Approximate values from a learned model for known or invented materials (not simulated directly).

When Ba2RhAuGe [Cm, no. 8] is calculated with ML-r2SCAN, the B/G is 2.81. When Cl on O's site in Zn4O(AsO4)2 [P21/c] (in the growth that favours it most) is calculated with ML-r²SCAN with HSE06 band edges (remark: further charges may be stable), the formation energy at the VBM for charge state +1 is -1.37 eV. We ran ML-r2SCAN on La8RuZn5 [I-4, no. 82] and found that its density of states at the Fermi level with spin-orbit coupling is 0.85 per eV per atom. When Ta2N(11-2-1) on an Y5Ge3(0001) substrate is calculated with ML-r²SCAN+rVV10, the work function of Ta2N minus that of Y5Ge3 is 1.43 eV.